Please note that all values here are machine-learned estimates of the indicated method's results, not actual calculations or measurements. Some random noise has been added.

Property: segregation energy (minimum dopant energy over interface sites minus its energy within the semiconductor); system: an interstitial Au atom at the interface of Tl on Ge(110) (remark: an idealized interface); ML-estimated r2SCAN value: about -3.0 eV.
Estimated dopant segregation energy for the Cu_i defect placed at the TiN (rock salt)-on-Si(001) interface (remark: an idealized interface) (ML-estimated r2SCAN): -1.24 eV.
If you need the interface segregation energy (referenced to the dopant inside the semiconductor, negative if the best interface site attracts it) for the Cr3Ge/SiGe(001) heterointerface hosting one F atom in an interstitial position (remark: an idealized interface), ML-estimated r2SCAN gives -2.0 eV.
The ML-estimated r2SCAN dopant segregation energy for N at a site normally held by Si at the interface of Si(001) with an overlayer of amorphous Ta0.6Si0.4O2.3 (remark: an idealized interface; a learned potential made the glass) is -1.6 eV.
Going by ML-estimated r2SCAN, the interface segregation energy (referenced to the dopant inside the semiconductor, negative if the best interface site attracts it) for Zn substituting for Si located at the Si(110)/LaGa2 boundary (remark: an idealized interface) should be -2.3 eV.
Method: ML-estimated r2SCAN; property: interfacial segregation energy (energy at the preferred interface site, taking the semiconductor interior as zero); structure: N at an interstitial site at the plane of contact between NiGe and SiGe(001) (remark: an idealized interface); value: about -1.7 eV.
Using ML-estimated r2SCAN, we find that the segregation energy for S at an interstitial site at the interface of Si(111) with an overlayer of WB2 (relaxed from COD 1510852) (remark: an idealized interface) is -2.89 eV.
Within the ML-estimated r2SCAN approximation, the interface segregation energy for substitutional Te on the Si site at the buried interface of La3In (relaxed from COD 1538828)-covered Si(001) (remark: an idealized interface) takes the value -3.5 eV.
In the case of the Pt2Si/Si(110) heterointerface hosting interstitial B (remark: an idealized interface), the segregation energy (negative when the best interface site is more stable than a site inside the semiconductor) from ML-estimated r2SCAN is -2.41 eV.
Estimated best-site segregation energy for Be on a host lattice site at the interface of Eu on Si(001) (remark: an idealized interface) (ML-estimated r2SCAN): -2.53 eV.
For substitutional Be on the Si site at the boundary between SiGe(110) and a film of TaB2 (AlB2 type) (remark: an idealized interface), the ML-estimated r2SCAN bulk-to-interface segregation energy is -1.4 eV.
For the bulk-to-interface segregation energy for the V2B3/Si(001) interface with interstitial Ti (remark: an idealized interface), the ML-estimated r2SCAN value is -2.3 eV.
For a system consisting of Li at an interstitial site located at the Ge(111)/MoAl5 boundary (remark: an idealized interface), the ML-estimated r2SCAN energy of segregation (dopant at the optimal interface site minus dopant in the semiconductor) is -0.8 eV.
Going by ML-estimated r2SCAN, the interfacial segregation energy (energy at the preferred interface site, taking the semiconductor interior as zero) for Zn occupying one Ge site at an interface site in the TiAl2/Ge(001) stack (remark: an idealized interface) should be about -1.5 eV.
